A fitted model's guesses for possibly hypothetical materials:

Crystal  Space group  Functional  Mean interband ε″ (800–2500 nm)
tetragonal La<sub>2</sub>V<sub>3</sub>ZnP<sub>4</sub>  #115  ML-DFT-r2SCAN  26
BaAuC2Sn  I4mm  ML-DFT-r2SCAN  15
orthorhombic Ca<sub>2</sub>Co<sub>5</sub>Ge<sub>4</sub>  #69  ML-DFT-r2SCAN  31
orthorhombic Al<sub>4</sub>SnTe<sub>3</sub>  #65  ML-r2SCAN+rVV10  12
TaAlTl3Ni7  P-1  ML-DFT-r2SCAN  46
rhombohedral Mn<sub>3</sub>Sc<sub>4</sub>Zn  #166  ML-DFT-r2SCAN  23
orthorhombic Nb<sub>2</sub>NiTeSe<sub>4</sub>  #63  ML-r2SCAN+rVV10  15
orthorhombic Ca<sub>8</sub>Zn<sub>2</sub>Sn  #44  ML-DFT-r2SCAN  31
hexagonal Ba<sub>3</sub>Cd<sub>3</sub>Ga<sub>5</sub>NiIr  #189  ML-DFT-r2SCAN  36
trigonal Ca<sub>3</sub>ScAl<sub>8</sub>  #156  ML-DFT-r2SCAN  41
cubic Sc<sub>4</sub>CuAl<sub>12</sub>  #229  ML-DFT-r2SCAN  49
tetragonal YNbCuAg  #99  ML-DFT-r2SCAN  29